# A fitted model's guesses for materials that may not exist (not simulated directly)

compound	space group	theory	formation energy [eV per atom]
Y₃Au₂In₉	No. 71	ML-DFT-r2SCAN	-0.45
K₃Nb₃At₄Br₈O₃	No. 57	ML-r2SCAN+rVV10	-1.56
SrCoOSe	P63mc	ML-r2SCAN+rVV10	-1.77
MnPd₃Bi₄	No. 6	ML-DFT-r2SCAN	-0.21